Surrogate-model predictions

F on O's site next to interstitial Co in anatase TiO2 [I41/amd] was studied in estimated hybrid DFT (HSE06), where its binding energy (positive if they attract) (between neutral defects) equals -0.14 eV. Within ML-estimated hybrid DFT (HSE06), a pair made of an indium-for-hafnium substitution and a sodium-for-hafnium substitution in monoclinic hafnium dioxide [P21/c] is found to have a binding energy (positive if they attract) (In_Hf(-1) + Na_Hf(0) → In_Hf–Na_Hf(-1)) of 0.63 eV. A pair made of an yttrium-for-indium substitution and chlorine in an interstitial position in indium(III) phosphide was studied in ML-estimated hybrid DFT (HSE06), where its binding energy (positive if they attract) (Y_In(0) + Cl_i(+1) → Y_In–Cl_i(+1)) equals 0.34 eV. A pair made of a carbon-for-hafnium substitution and a strontium-for-hafnium substitution in HZO [Pc] (ordered alloy) was studied in ML-estimated hybrid DFT (HSE06), where its binding energy (positive if they attract) (Fermi level at the host's own trapped hole's level) equals 0.59 eV. Within surrogate hybrid DFT (HSE06), a pair made of a boron-for-silicon substitution and a sulfur-for-nitrogen substitution in sinoite (disilicon dinitride oxide) is found to have a binding energy (positive if they attract) (B_Si(0) + S_N(+1) → B_Si–S_N(+1)) of 1.04 eV. Si on In's site next to interstitial Na in InGaZnO4 [P2/m] (an ordered alloy) was studied in ML-estimated hybrid DFT (HSE06), where its binding energy (positive if they attract) (Si_In(+1) + Na_i(+1) → Si_In–Na_i(+2)) equals -0.06 eV. A pair made of an arsenic-for-aluminum substitution and a calcium-for-aluminum substitution in aluminum nitride was studied in surrogate hybrid DFT (HSE06), where its binding energy (positive if they attract) (Fermi level at mid-gap) equals 1.3 eV. A pair made of copper in an interstitial position and interstitial nitrogen in gallium(III) nitride was studied in ML-predicted hybrid DFT (HSE06), where its binding energy (positive if they attract) (Fermi level at the valence band's top) equals -1.03 eV.